compound; functional; remark; result
BaTiO3–NaTa0.25Sb0.75O3 heterointerface on Ba0.5Pb0.5ZrO3(001); an ML model of a dielectric-dependent hybrid + SOC; this method failed a lab check; barrier height for holes going from BaTiO3 to NaTa0.25Sb0.75O3 0.64 eV
β-Al0.25Sc1.75O3–β-AlGaO3 heterointerface on β-Ga2O3(010); an ML model of a dielectric-dependent hybrid + SOC; this method failed a lab check; barrier height for holes going from β-Al0.25Sc1.75O3 to β-AlGaO3 0.11 eV
BaTiO3–Ba0.5Pb0.5ZrO3 heterointerface on SrZrO3(001); an ML model of a dielectric-dependent hybrid + SOC; this method failed a lab check; barrier height for holes going from BaTiO3 to Ba0.5Pb0.5ZrO3 -0.14 eV
Ba0.5Pb0.5Hf0.25Sn0.75O3/BiScO3 on K0.5Ag0.5TaO3(001); an ML model of a dielectric-dependent hybrid + SOC; this method failed a lab check; barrier height for holes going from Ba0.5Pb0.5Hf0.25Sn0.75O3 to BiScO3 -0.69 eV